Learned estimates of DFT results.

Calculations on Hf2Co [C2/m] with ML-DFT (PBEsol) yield a room-temperature resistivity of 69 μΩ-cm. Calculations on Y$_2$V$_2$Bi$_2$W$_5$O$_{22}$ [P2/c] with ML-r2SCAN+U yield a ΔH$_f$ of -2.41 eV atom⁻¹. With ML-r2SCAN+rVV10, we obtain for the P$\bar{3}$m1 MgI$_2$ (0001)/P4$_2$/mnm SnO$_2$ (100) interface (remark: this method failed a lab check) an interfacial work of separation of 0.21 J/m2. Calculations on Ba2Rh2SnSi [P4mm] with ML-r2SCAN+rVV10 yield a predicted band gap of 0.00 eV. Calculations on a dilute Al solute in Au [Fm-3m] with ML-DFT (r2SCAN) yield a dissolution energy from the elemental solute of -0.82 eV. Calculations on a NaNbO$_3$/PbSn$_{0.5}$Ti$_{0.5}$O$_3$ heterostructure, coherently strained to (001)-oriented LaAl$_{0.5}$Ga$_{0.5}$O$_3$ with an ML model of a dielectric-dependent hybrid with spin–orbit coupling (remark: this method failed a lab check) yield a valence band step from PbSn$_{0.5}$Ti$_{0.5}$O$_3$ to NaNbO$_3$ of -1.16 eV. Calculations on Rb$_3$Cu$_2$Cl$_7$(100) surface [Ccce] (from the bulk band edges) with ML-r2SCAN+rVV10 yield an IP of 5.44 eV. With ML-DFT (r2SCAN), we obtain for Mg$_6$Ga$_{10}$Al [P$\bar{3}$1m] a predicted band gap of 0.00 eV. Calculations on interstitial F in K5TlZn4F14 [P-31c] with ML-hybrid DFT (HSE06) (remark: further charges may be stable) yield a (+/0) CTL above the VBM of 0.52 eV. With ML-r2SCAN+rVV10, we obtain for C$_8$H$_{18}$Cl$_4$Si$_2$ [P$\bar{1}$] an electron effective mass m* of 1.63 m_0. With ML-r2SCAN+rVV10, we obtain for Sb$_4$SSe$_5$ [R$\bar{3}$m] a predicted band gap of 0.13 eV. Calculations on Fr$_2$Mg$_2$TiHF$_{11}$ [P$\bar{1}$] with ML-DFT (r2SCAN) (remark: without LO-TO splitting) yield a highest-frequency Γ mode without LO–TO splitting of 2369 cm-1. With ML-DFT (r2SCAN), we obtain for GeTa(AsO$_4$)$_3$ [R3c] an ε$_∞$ of 3.18. Calculations on the a-SiO$_2$/a-HfO$_2$ heterostructure with a ternary oxide interlayer of 50 cation% Na and 50 cation% Tm with ML-DFT (r2SCAN) (remark: a learned potential made the glass; this method failed a lab check; the HfO2 is largely crystalline) yield a ΔV$_T$ of -1.033 V. Calculations on the I4/mcm CsN$_3$ (101)/P6$_3$/mmc GaS (0001) interface with ML-r2SCAN+rVV10 (remark: this method failed a lab check) yield an interfacial work of separation of 0.21 J/m2. Calculations on Nb (110) in contact with Sc$_2$Si$_2$O$_7$ (110) (thortveitite structure) with ML-r2SCAN+rVV10 with HSE06 band edges yield a Schottky barrier height for electrons of 1.55 eV. With ML-r2SCAN+rVV10 with HSE06 band edges, we obtain for the Fm$\bar{3}$m RbBr (110)/Fm$\bar{3}$m PbSe (100) heterojunction, lattice match 2 a valence band step from PbSe to RbBr of -2.68 eV. With ML-r2SCAN+rVV10, we obtain for Ti$_5$Zn$_{20}$S$_{18}$O$_{12}$ [P2/m] a rigidity modulus of 31.3 GPa. Calculations on Te vacancy in C8H12Cl2Te4 [P21/c] with ML-DD-RSH-CAM (remark: further charges may be stable) yield a (0/-) CTL above the VBM of 2.26 eV. Calculations on monocalcium aluminate(121) surface [P2$_1$/m] (from the bulk band edges) with ML-hybrid DFT (HSE06) yield an IP of 6.63 eV. With ML-DFT (r2SCAN), we obtain for Bi3SbO6 [P-31c] a predicted band gap of 1.73 eV. With ML-DFT (r2SCAN), we obtain for v$_\text{Cr}^{×}$ in Cr$_3$FeAl$_2$ [P4mm] (Cr-rich) a ΔE$_f$ of 1.21 eV. With ML-hybrid DFT (HSE06), we obtain for KLaP2S6 [P21/c] an ε$_∞$ of 4.46. Calculations on MgEr$_2$Mn$_9$ [I4$_1$/amd] with ML-DFT (r2SCAN) yield a rigidity modulus of 50 GPa.